Estimates for ideal, clean interfaces

Formula; Functional; Remark; Work of separation [J/m²]
CuAu (101) coating on Li2SiO3 (100); surrogate r2SCAN+rVV10; this method failed a lab check: a work of adhesion's change between two substrates; 0.5
SrS (100)/RuGe (100); surrogate r2SCAN+rVV10; -; 1
Au (111) coating on IrSi (011); surrogate r2SCAN+rVV10; this method has passed no lab check, and failed one on pairs that react; 2.4
cubic SrZrO3 (110)/PtAs2 (100); surrogate r2SCAN+rVV10; -; 1
LiZn (110)/InN (11-20); surrogate r2SCAN+rVV10; this method failed a lab check: work of separation; 1.9
Ni3N (11-21)/β-Co (110); surrogate r2SCAN+rVV10; -; 3.9
SrTl (110)/K2Te (111); surrogate r2SCAN+rVV10; this method failed a lab check: work of separation; 0.3
Al (110)/AgBr (110); surrogate r2SCAN+rVV10; this method failed a lab check: work of separation; 1.1
YSe (100)/Al (100); surrogate r2SCAN+rVV10; -; 1.7
Im-3m Cr(110) on P2/c InNbO4(010); surrogate r2SCAN+rVV10; this method failed a lab check: work of separation; 2.6
PbTi3O7 (100)/YScO3 (100); surrogate r2SCAN+rVV10; -; 1.5
ZrB12 (111)/RuO2 (101); surrogate r2SCAN+rVV10; -; 3.8
Hf3AlN (001)/FeP2 (010); surrogate r2SCAN+rVV10; this method failed a lab check: work of separation; 3
Pt3Si (10-1)/Bi (01-12); surrogate r2SCAN+rVV10; -; 1.7
HfRu (110)/ZnF2 (110); surrogate r2SCAN+rVV10; this method failed a lab check: work of separation; 1.6
ThP (100)/SnO (001); surrogate r2SCAN+rVV10; this method failed a lab check: work of separation; 0.7
Cu3Au (110)/ZnF2 (110); surrogate r2SCAN+rVV10; this method failed a lab check: work of separation; 0.8
Ag3Sn (100)/BiTaO4 (100); surrogate r2SCAN+rVV10; this method failed a lab check: work of separation; 1
AgBr (100)/MgSiAs2 (001); surrogate r2SCAN+rVV10; -; 0.8
Ag2O3 (110)/KN3 (112); surrogate r2SCAN+rVV10; -; 0.9
Pb (111) coating on BaO-terminated BaTiO3 (001); surrogate r2SCAN+rVV10; this method failed a lab check: a work of adhesion's change between two substrates; 0.4
P-3m1 BaMg2Bi2(10-11) on P-4m2 AlGaAs2(112) [zincblende (110)]; surrogate r2SCAN+rVV10; -; 0.6
Ni2Ge (001)/Cu2SnTe3 (010); surrogate r2SCAN+rVV10; -; 1.8
CuSe2 (101)/AlSb (110); surrogate r2SCAN+rVV10; this method failed a lab check: work of separation; 0.9
Cu(111) on NbSi2(11−21) (C40 structure); surrogate r2SCAN+rVV10; this method has passed no lab check, and failed one on pairs that react; 3.4
CoSi (110)/YFeO3 (100); surrogate r2SCAN+rVV10; this method failed a lab check: work of separation; 1.8
P63/mmc Ti(10-10) on Pm-3m BaNbO3(100); surrogate r2SCAN+rVV10; -; 3.1
HoTl (100)/YPt2 (110); surrogate r2SCAN+rVV10; -; 3.7
Pm-3m LuMg(100) on Fm-3m RbBr(100); surrogate r2SCAN+rVV10; this method failed a lab check: work of separation; 0.3
ScNi2 (100)/NbIr (101); surrogate r2SCAN+rVV10; -; 4.2
Nb3S4 (10-10)/Mo3Ga (110); surrogate r2SCAN+rVV10; -; 2.7
Ni3B (010)/ε-GaSe (0001); surrogate r2SCAN+rVV10; this method failed a lab check: work of separation; 1.3